compound	symmetry	system	theory	result
LaZrFe4Co4Si4	I-43m	(100) surface	ML-r2SCAN meta-GGA	work function φ 3.57 eV
CaLaTi4Sn2	#187	-	ML-r2SCAN meta-GGA	modulus of elasticity in shear 36.4 GPa